Surrogate-model predictions

- baddeleyite-type HfO2, nitrogen–nitrogen defect pair (N_i–N_i): estimated hybrid DFT (HSE06) (remark: shallow levels aren't counted) E(4-/2-) - E_VBM 4.1 eV
- alpha-Al2O3, magnesium–lithium defect pair (Mg_Al–Li_i): ML-hybrid DFT (HSE06) association energy for neutral defects (positive means attraction) 7.96 eV
- 3C-SiC, aluminum–nitrogen defect pair (Al_Si–N_i): ML-predicted hybrid DFT (HSE06) association energy for Al_Si⁻ + N_i⁰ → (Al_Si–N_i)⁻ (positive means attraction) 0.3 eV